ML estimates for real and hypothetical materials (not calculations).

When an aluminum-for-beryllium substitution (Al_Be) in Cd3BeTe4 in I-42m is calculated with ML-DFT-HSE06 (remark: further charges may be stable), the trap level Et − Ev (+1/0) is 2.09 eV. When a germanium-for-arsenic substitution (Ge_As) in MgSiAsP in Cc is calculated with ML-r2SCAN with HSE06 band edges (remark: further charges may be stable), the trap level Et − Ev (+1/0) is 0.30 eV. When a potassium-for-cesium substitution (K_Cs) in CsH in P6122 is calculated with ML-r2SCAN with HSE06 band edges (remark: further charges may be stable), the trap level Et − Ev (+1/0) is 0.53 eV. We ran ML-DD-RSH-CAM on an yttrium-for-barium substitution (Y_Ba) in BaIn2O4 in P21/c (remark: further charges may be stable) and found that its trap level Et − Ev (+1/0) is 3.76 eV. When a native aluminum interstitial (Al_i) in Na8Al3BiTeAs6 in P21/c is calculated with ML-r2SCAN with HSE06 band edges (remark: further charges may be stable), the trap level Et − Ev (+1/0) is 1.22 eV. When Al on Mg's site in Sr4TbMg2S8 in P21 is calculated with ML-DFT-HSE06 (remark: further charges may be stable; 4f levels left out), the trap level Et − Ev (+1/0) is 1.71 eV. When a molybdenum-for-arsenic substitution (Mo_As) in ScAsS3 in Pnma is calculated with ML-r2SCAN+rVV10 with HSE06 band edges (remark: further charges may be stable), the trap level Et − Ev (+1/0) is 0.65 eV. When Br on O's site in AgNbO3 in R-3c is calculated with ML-DFT-HSE06 (remark: further charges may be stable), the trap level Et − Ev (+1/0) is 2.74 eV. We ran ML-r2SCAN with HSE06 band edges on a germanium-for-boron substitution (Ge_B) in Ca8MgB8N8O8 in P1 (remark: further charges may be stable) and found that its trap level Et − Ev (+1/0) is 1.07 eV. We ran ML-DFT-HSE06 on an oxygen-for-nitrogen substitution (O_N) in Sr2NbN3 in C2/c (remark: further charges may be stable) and found that its trap level Et − Ev (+1/0) is 2.70 eV. We ran ML-DD-RSH-CAM on a palladium-for-rubidium substitution (Pd_Rb) in RbAlIn2C2O9 in P-1 (remark: further charges may be stable) and found that its trap level Et − Ev (+1/0) is 3.74 eV. When an iron-for-barium substitution (Fe_Ba) in BaSiN2 in P21/c is calculated with ML-r2SCAN with HSE06 band edges (remark: further charges may be stable), the trap level Et − Ev (+1/0) is 0.60 eV.